Machine-learning estimates, not calculations

| Formula | Symmetry | System | Method | Remark | Result |
|---|---|---|---|---|---|
| HfO2 | Pca21 | S interstitial with charge 0, polar orthorhombic | estimated HSE06 | - | migration barrier 1 eV |
| α-quartz SiO2 | - | interstitial Be beside B in place of one Si atom | surrogate HSE06 | shallow levels aren't counted | distance of the +1/-1 level below the conduction band 1.31 eV |
| monoclinic ZrO2 | - | Ga_Zr-Na_i pair | ML-HSE06 | shallow levels aren't counted | transition level above valence band (0/-2) 5.16 eV |
| litharge-type SnO | - | C_O-V_O pair carrying total charge +2 | ML-estimated r2SCAN | - | migration barrier 1.37 eV |
| fluorite CaF2 | - | Be on Ca's site next to Zn on Ca's site | estimated HSE06 | - | binding energy (positive if they attract) (Be_Ca(0) + Zn_Ca(0) → Be_Ca–Zn_Ca(0)) 0.43 eV |
| beta-Ga2O3 | C2/m | nearest-neighbour configuration of a single Ga interstitial and the Li_Ga substitutional defect | ML-HSE06 | shallow levels aren't counted | +2/+1 level, VBM-referenced 0.72 eV |
| silicon | - | complex of scandium at a silicon site and selenium substituting for silicon | surrogate HSE06 | - | binding energy of the 0 complex 1.38 eV |
| wurtzite GaN | P63mc | Ca_Ga-Ni_i complex | surrogate HSE06 | - | energy gain upon Ca_Ga(-1) + Ni_i(+2) → Ca_Ga–Ni_i(+1) 1.54 eV |
| wurtzite ZnO | P63mc | C_O-Hf_Zn pair | ML-HSE06 | shallow levels aren't counted | +1/0 charge-state transition energy above the VBM 2.5 eV |
| bulk 2H-MoS2 | - | substitutional W on the Mo site with the Mg_Mo substitutional defect as its nearest neighbour | ML-predicted HSE06 | - | binding energy (positive if they attract) (Mg_Mo(-3) + W_Mo(0) → Mg_Mo–W_Mo(-3)) -0.06 eV |
| C | Fd-3m | 1NN complex of substitutional Sc on the C site with the Mn interstitial | surrogate HSE06 | - | binding energy (positive if they attract) (Sc_C(0) + Mn_i(+2) → Sc_C–Mn_i(+2)) 2.74 eV |
| Hf0.5Zr0.5O2 in hafnia's polar orthorhombic form, with Hf and Zr in alternate (001) planes | - | Ta replacing a Hf atom beside substitutional Be on the Hf sublattice | ML-HSE06 | - | defect-pair binding energy for Be_Hf(+1) + Ta_Hf(+1) → Be_Hf–Ta_Hf(+2) 0.24 eV |
| zinc-blende GaAs | - | P substituting for As next to Ti on the Ga site | estimated HSE06 | shallow levels aren't counted | depth of the +1/0 level below the CBM 0.76 eV |
| bixbyite Y2O3 | - | In on the Y sublattice directly beside Al occupying one Y site | ML-estimated HSE06 | shallow levels aren't counted | distance of the +1/0 level below the conduction band 4.72 eV |
| zinc-blende CdTe | F-43m | P on Te's site next to Sn on Cd's site | ML-HSE06 | - | pair binding energy at total charge +1 0.96 eV |
| cuprite Cu2O | - | interstitial Li beside W at a Cu site | ML-HSE06 | - | binding energy with the Fermi level at the valence band's top -0.51 eV |
| hafnon, HfSiO4 | - | complex of a Sc_Si substitution and interstitial N | estimated HSE06 | - | binding energy associated with Sc_Si(-1) + N_i(+2) → Sc_Si–N_i(+1) 1.43 eV |
| WC-type TaN | - | Cr on the N site paired with a N vacancy | ML-predicted r2SCAN | - | rate-limiting migration barrier 4.89 eV |
| α-alumina | - | Cu-on-Al substitution adjacent to the vanadium interstitial | ML-estimated HSE | - | binding energy Eb for EF at the CBM (positive means attraction) 0.41 eV |
| InGaZnO4 | P2/m | As on O's site next to Lu on Ga's site, an ordered alloy | ML-HSE06 | - | defect-pair binding energy for As_O(-1) + Lu_Ga(0) → As_O–Lu_Ga(-1) -0.08 eV |
| SiGe | F-43m | O migration by the interstitial mechanism, ordered zinc-blende, charge -2 | surrogate r2SCAN | - | energy barrier for diffusion (excluding formation) 1.67 eV |
| 2H-AlN | - | Lu on Al's site next to interstitial H | ML-estimated HSE06 | - | charge-neutral pair binding energy 0.26 eV |
| rhombohedral LaAlO3 | - | nearest-neighbor pair of substitutional Y on the La sublattice and substitutional F on the O sublattice | ML-predicted HSE06 | - | binding energy for F_O(+1) + Y_La(0) → F_O–Y_La(+1) 0.06 eV |
| BN | F-43m | diffusing Co interstitials in the +2 charge state, zinc-blende | surrogate r2SCAN | - | kinetic barrier to long-range diffusion 1.41 eV |